Machine-learning estimates for materials that may not exist (not first-principles results):

| crystal | symmetry | theory | plasma frequency ω_p [eV] |
|---|---|---|---|
| Pt3Sc | P63/mmc | ML-r2SCAN | 4.00 |
| Sc2CoNiGa4 | Amm2 | ML-r2SCAN | 3.68 |
| CrPdPt3 | P4/mbm | ML-r2SCAN | 4.26 |
| AlPtRhHf | I-4m2 | ML-r2SCAN | 2.36 |